ML estimates (not calculations):

At the ML-r2SCAN level, ScTbO$_{3}$ (space group Pnma) (at T = 300 K) shows a lattice thermal conductivity without isotope scattering of 3.8 W/m-K.
According to ML-r²SCAN+rVV10, C54-type titanium disilicide (111) covered by rhodium (001) (remark: this method failed a lab check) has an ideal work of separation (W$_{sep}$) of 5.00 J m-2.
According to ML-r²SCAN+rVV10 with HSE06 band edges, Fm-3m TbAs(100) on Fm-3m MgO(100) (remark: this method failed a lab check; 4f levels left out) has a Schottky barrier to the conduction band of 3.41 eV.
At the ML-r²SCAN with HSE06 band edges level, a F vacancy in NpRbCsF$_{6}$ (space group P-31c) (remark: further charges may be stable) shows an E(0/−) - E$_{VBM}$ of 4.70 eV.
According to ML-r2SCAN, the (116) surface plane of Rb$_{2}$CuAsSe$_{2}$ (space group I-4m2) (from the bulk band edges) has an E$_{vac}$ − E$_{VBM}$ of 3.57 eV.
According to ML-r2SCAN, crystalline WAlC$_{2}$ deposited on a-ZrO$_{2}$ (remark: a learned potential made the glass) has an unrelaxed interfacial separation energy per unit area of 2.10 J m-2.
According to ML-r2SCAN, VP4 on Ge(001) has an interfacial energy γ of 1.04 J m-2.
At the ML-r²SCAN with HSE06 band edges level, ScCo on 6H-SiC(000-1) (remark: this method failed a lab check) shows a Schottky barrier to the conduction band of 1.37 eV.
At the ML-r²SCAN+rVV10 level, tetragonal BaNb$_{4}$O$_{6}$ (001) on an indium monoselenide (0001) [P-6m2] substrate (remark: this method failed a lab check) shows a separation work of 0.63 J m-2.
According to ML-r2SCAN, the (112) surface plane of NiBaF$_{4}$ (space group I4/mcm) (from the bulk band edges) has an E$_{vac}$ − E$_{VBM}$ of 6.70 eV.
At the ML-r²SCAN with HSE06 band edges level, an O self-interstitial in HfSr$_{2}$O$_{4}$ (space group P4$_{1}$22) (optimal growth conditions for forming the defect) (remark: further charges may be stable) shows a midgap formation energy of 0.96 eV.
According to ML-HSE06, a H vacancy in C$_{10}$H$_{12}$Ac$_{2}$O$_{16}$ (space group P2$_{1}$/c) (remark: further charges may be stable) has an E(0/−) - E$_{VBM}$ of 3.74 eV.